Surrogate-model predictions

| Crystal | Theory | Remark | Separation work [J m⁻²] |
|---|---|---|---|
| film of tetragonal Nb5Se4(110) on hexagonal Zn(0001) | ML-predicted r2SCAN+rVV10 | - | 1.03 |
| film of NaCl-type ThSe(100) on rhombohedral GeTe(11-20) | ML-predicted r2SCAN+rVV10 | this method failed a lab check: work of separation | 1.22 |